Predictions of a model fitted to DFT (not simulated directly):

Crystal & Theory & Electron barrier height [eV] \\
\hline
Sb$_2$O$_3$ (100) with a Cr (110) overlayer & ML-r2SCAN+rVV10 with HSE06 band edges & 1.03 \\
LaAlO$_3$ (10−10) with a Pb (001) overlayer & ML-r2SCAN+rVV10 with HSE06 band edges & 1.63 \\
CaO (001) with a Li (110) overlayer & ML-r2SCAN+rVV10 with HSE06 band edges & 1.35 \\
BaF$_2$ (111) with an Ag (001) overlayer & ML-r2SCAN+rVV10 with HSE06 band edges & 3.38 \\
SrO (001) with a CuAu (101) overlayer & ML-r2SCAN+rVV10 with HSE06 band edges & 2.77 \\
Pd(111) on LaGaO3(120) (orthorhombic perovskite structure) & ML-r2SCAN+rVV10 with HSE06 band edges & 3.01 \\
KCl (001) with a Pd (111) overlayer & ML-r2SCAN+rVV10 with HSE06 band edges & 3.11 \\
corundum-structured Al$_2$O$_3$ (0001) with a Ga (010) overlayer & ML-r2SCAN+rVV10 with HSE06 band edges & 4.88 \\
Zr(0001) on YVO4(110) (zircon structure) & ML-r2SCAN+rVV10 with HSE06 band edges & 0.36 \\
Sr$_2$TiO$_4$ (001) with a Li (110) overlayer & ML-r2SCAN+rVV10 with HSE06 band edges & -0.08 \\
LaScO$_3$ (010) with a Pb (001) overlayer & ML-r2SCAN+rVV10 with HSE06 band edges & 2.67 \\
MgTiO$_3$ (0001) with a Fe (110) overlayer & ML-r2SCAN+rVV10 with HSE06 band edges & 1.05 \\
Bi$_2$O$_3$ (010) with a Pt (001) overlayer & ML-r2SCAN+rVV10 with HSE06 band edges & 1.69 \\
RuAl(110) on Y2O3(110) (bixbyite structure) & ML-r2SCAN+rVV10 with HSE06 band edges & 2.31 \\
Y$_2$O$_3$ (110) with a TiAl (101) overlayer & ML-r2SCAN+rVV10 with HSE06 band edges & 1.52 \\
Li$_2$CO$_3$ (001) with a La (111) overlayer & ML-r2SCAN+rVV10 with HSE06 band edges & 1.90 \\
Nb(110) on PbF2(110) (fluorite structure) & ML-r2SCAN+rVV10 with HSE06 band edges & 2.15 \\
BaO (001) with a Ni (001) overlayer & ML-r2SCAN+rVV10 with HSE06 band edges & 1.14 \\
Hf(0001) on Y2SiO5(001) (X2 oxyorthosilicate structure) & ML-r2SCAN+rVV10 with HSE06 band edges & 2.18 \\
quartz-structured SiO$_2$ (0001) with a TiAl (101) overlayer & ML-r2SCAN+rVV10 with HSE06 band edges & 2.26 \\
corundum-structured Al$_2$O$_3$ (0001) with a CuAu (101) overlayer & ML-r2SCAN+rVV10 with HSE06 band edges & 5.48 \\
Ta(110) on SrMoO4(112) (scheelite structure) & ML-r2SCAN+rVV10 with HSE06 band edges & 0.74 \\
Ta(110) on BaO-ended BaZrO3(001) (cubic perovskite structure) & ML-r2SCAN+rVV10 with HSE06 band edges & 0.45 \\
LiYF$_4$ (112) with a Ni (111) overlayer & ML-r2SCAN+rVV10 with HSE06 band edges & 4.21 \\
ZnGa$_2$O$_4$ (001) with a Sn (100) overlayer & ML-r2SCAN+rVV10 with HSE06 band edges & 0.63 \\
YOF (0001) with a Cu (111) overlayer & ML-r2SCAN+rVV10 with HSE06 band edges & 3.34 \\
4H-structured SiC (11−20) with a K (110) overlayer & ML-r2SCAN+rVV10 with HSE06 band edges & 1.35 \\
Cd(0001) on ThO2(110) (fluorite structure) & ML-r2SCAN+rVV10 with HSE06 band edges & 2.90 \\
Ga(010) on Li2O(111) (antifluorite structure) & ML-r2SCAN+rVV10 with HSE06 band edges & 5.30 \\
Ru(0001) on LaInO3(001) (orthorhombic perovskite structure) & ML-r2SCAN+rVV10 with HSE06 band edges & 1.49 \\
WO$_3$ (−101) with a Tl (0001) overlayer & ML-r2SCAN+rVV10 with HSE06 band edges & 0.07 \\
CaCO$_3$ (10−14) with an In (101) overlayer & ML-r2SCAN+rVV10 with HSE06 band edges & 3.27 \\